Values estimated by a neural network for possibly hypothetical materials (not simulated directly)

We ran ML-r²SCAN+U on Co$_{2}$Mn$_{4}$O$_{11}$ in C2/c (at 300 K) and found that its frequency at which the normalised accumulated lattice thermal conductivity reaches 90% is 225 cm^-1.
We ran ML-DFT-r2SCAN on Rb$_{2}$YIn$_{3}$Ag$_{2}$Se$_{14}$ in P2$_{1}$ (at 300 K) and found that its frequency at which the normalised accumulated lattice thermal conductivity reaches 90% is 62.2 cm^-1.
When ZnSiTeO$_{6}$ in P4$_{2}$nm (at 300 K) is calculated with ML-r²SCAN+U, the frequency at which the normalised accumulated lattice thermal conductivity reaches 90% is 214 cm^-1.
When BaAg2Pa2S7 in I4/mmm (at 300 K) is calculated with ML-r²SCAN+rVV10, the frequency at which the normalised accumulated lattice thermal conductivity reaches 90% is 187 cm^-1.
We ran ML-DFT-r2SCAN on PrBi$_{2}$O$_{4}$At in P1 (at 300 K) and found that its frequency at which the normalised accumulated lattice thermal conductivity reaches 90% is 215 cm^-1.
When CsK$_{3}$Cd$_{2}$Sn$_{2}$ in Pm (at 300 K) is calculated with ML-DFT-r2SCAN, the frequency at which the normalised accumulated lattice thermal conductivity reaches 90% is 66.8 cm^-1.
When Sr$_{5}$La$_{6}$Ta$_{4}$O$_{24}$ in C2/c (at 300 K) is calculated with ML-DFT-r2SCAN, the frequency at which the normalised accumulated lattice thermal conductivity reaches 90% is 144 cm^-1.
We ran ML-r²SCAN+rVV10 on CsHo$_{2}$Ag$_{3}$Te$_{5}$ in Cmcm (at 300 K) and found that its frequency at which the normalised accumulated lattice thermal conductivity reaches 90% is 62.8 cm^-1.
We ran ML-r²SCAN+rVV10 on SrBa$_{3}$Te$_{4}$ in Cmmm (at 300 K) and found that its frequency at which the normalised accumulated lattice thermal conductivity reaches 90% is 81 cm^-1.
When Na$_{4}$SiSe$_{4}$ in P6$_{3}$/m (at 300 K) is calculated with ML-r²SCAN+rVV10, the frequency at which the normalised accumulated lattice thermal conductivity reaches 90% is 89 cm^-1.
When Ba$_{2}$Bi$_{2}$O$_{2}$Se$_{3}$ in C2/c (at 300 K) is calculated with ML-DFT-r2SCAN, the frequency at which the normalised accumulated lattice thermal conductivity reaches 90% is 152 cm^-1.
When NiMnV$_{2}$O$_{7}$ in C2 (at 300 K) is calculated with ML-r²SCAN+U, the frequency at which the normalised accumulated lattice thermal conductivity reaches 90% is 299 cm^-1.
We ran ML-r²SCAN+rVV10 on Cd$_{2}$SnGeN$_{4}$ in I-4 (at 300 K) and found that its frequency at which the normalised accumulated lattice thermal conductivity reaches 90% is 110 cm^-1.
We ran ML-DFT-r2SCAN on LiZnSiSe$_{3}$(SeH) in P2$_{1}$2$_{1}$2$_{1}$ (at 300 K) and found that its frequency at which the normalised accumulated lattice thermal conductivity reaches 90% is 67.8 cm^-1.
We ran ML-r²SCAN+rVV10 on YMnInS$_{3}$ in Cmcm (at 300 K) and found that its frequency at which the normalised accumulated lattice thermal conductivity reaches 90% is 202 cm^-1.
When Ba5TeS4 in Immm (at 300 K) is calculated with ML-r²SCAN+rVV10, the frequency at which the normalised accumulated lattice thermal conductivity reaches 90% is 85 cm^-1.
We ran ML-DFT-r2SCAN on LiMgAlH$_{6}$ in P321 (at 300 K) and found that its frequency at which the normalised accumulated lattice thermal conductivity reaches 90% is 179 cm^-1.
We ran ML-DFT-r2SCAN on La$_{2}$O$_{2}$(SO$_{4}$) in C2/c (at 300 K) and found that its frequency at which the normalised accumulated lattice thermal conductivity reaches 90% is 307 cm^-1.
We ran ML-r²SCAN+U on GeMnIn$_{2}$O$_{6}$ in P2$_{1}$/c (at 300 K) and found that its frequency at which the normalised accumulated lattice thermal conductivity reaches 90% is 188 cm^-1.
When BaP$_{3}$ in C2/m (at 300 K) is calculated with ML-DFT-r2SCAN, the frequency at which the normalised accumulated lattice thermal conductivity reaches 90% is 101 cm^-1.
When Sr$_{2}$TiOF$_{6}$ in Cc (at 300 K) is calculated with ML-DFT-r2SCAN, the frequency at which the normalised accumulated lattice thermal conductivity reaches 90% is 393 cm^-1.
We ran ML-r²SCAN+U on LiNi$_{2}$O(PO$_{4}$) in Cc (at 300 K) and found that its frequency at which the normalised accumulated lattice thermal conductivity reaches 90% is 163 cm^-1.
When C$_{9}$H$_{6}$BrClO in P2$_{1}$/c (at 300 K) is calculated with ML-DFT-r2SCAN, the frequency at which the normalised accumulated lattice thermal conductivity reaches 90% is 129 cm^-1.
We ran ML-DFT-r2SCAN on LaCuN$_{3}$O$_{3}$ in P-1 (at 300 K) and found that its frequency at which the normalised accumulated lattice thermal conductivity reaches 90% is 136 cm^-1.